# ML estimates for possibly hypothetical materials

Q: What does ML-r²SCAN+rVV10 give for melt-quenched amorphous SnZnS (atomic ratio Sn:Zn:S = 41:33:26) (remark: a learned potential made the glass)?
A: The Young's modulus is 47.5 GPa.